All results below come from a machine-learned surrogate that estimates what the named method would give; none is a calculation or measurement. Some random noise has been added.

ML-predicted r²SCAN | VB(111) covered first with chlorine at a dose of 3.4e14 cm^-2 and then with Sc(0001) (remark: not checked against measurements) | relaxed film-substrate work of separation | 2.79 J m-2
For Cu on Ce's site next to P on O's site in ceria (CeO2) (Fm-3m), we find the ML-predicted HSE06 E_bind for neutral pair from neutral constituents (positive if bound) to be 4.5 eV.
When Na on Si's site next to Sb on Si's site in diamond cubic Si (Fd-3m) is treated with ML-predicted HSE06, the pairing energy for neutral pair from neutral constituents (energy released on pairing) is about 1.8 eV.
Here the E_bind (neutral pair from neutral constituents, energy released on pairing) for a pair made of the zirconium interstitial and a tin-on-boron substitution in h-BN is given by ML-predicted HSE06 as 3.46 eV.
Within the ML-predicted r²SCAN approximation, the work of separation for Ru(0001) on BiOCl(001) with a sheet density of 3.3e14 hydrogen atoms per cm² between them (remark: not checked against measurements) takes the value 0.17 J m-2.
Note on the Nb(110)/baddeleyite-structured HfO2(-111) stack with 1/3 ML of nitrogen between the layers (remark: not checked against measurements): work of separation after relaxation with ML-predicted r²SCAN is 1.44 J m-2.
